Calculated results with some random noise added

Within approximate HSE06 hybrid DFT, a pair made of Ca substituting for Hf and Ti substituting for Hf in monoclinic hafnium dioxide (remark: the host may rearrange around Ca_Hf–Ti_Hf(+2); the host may rearrange around Ca_Hf(0)) is found to have a pair binding energy for Fermi level at the host's own trapped hole's level (positive if bound) of 0.69 eV.